- ML WS2/Sb(01-12): ML-r2SCAN+rVV10 with HSE06 band edges (remark: this method failed a lab check) electron barrier height 0.52 eV
- VNbCu6Te8 (P-42m, #111), titanium atom occupying a niobium lattice site (Ti_Nb): ML-r2SCAN+rVV10 with HSE06 band edges (remark: further charges may be stable) trap level Et − Ev (-/0) 0.06 eV
- GaK2F5 (C2/m, #12): ML-HSE06 estimated VBM–CBM gap 8.36 eV
- TiMn12 (I4/mmm), (001) surface: ML-r²SCAN E_vac − EF 3.96 eV